* tetragonal yttrium pyrogermanate, (110) facet: ML-r2SCAN+rVV10 ionization potential 6.5 eV
* ZnPtF6 (R-3), (01-12) facet: ML-r²SCAN ionization potential 8.9 eV
* Nb4Zn6Cu5As2O26 (C2/m), (010) facet: ML-r²SCAN ionization potential 6.3 eV
* phosphorus trioxide (P2/c), (001) facet: ML-r2SCAN+rVV10 ionization potential 6.2 eV